Estimated by a model fitted to DFT

formula & theory & separation work [J m⁻²] \\
\hline
Pt$_{3}$Ge$_{2}$ (100) on top of TiSi$_{2}$ (021) [Cmcm] & surrogate r2SCAN+rVV10 & 3.13 \\